Calculated results with some random noise added

approximate HSE06 run on α-GaN, nearest-neighbor pair of a H_i interstitial and a C_N substitution finished: binding energy (positive if they attract) (C_N(-1) + H_i(+1) → C_N–H_i(0)) = 1.42 eV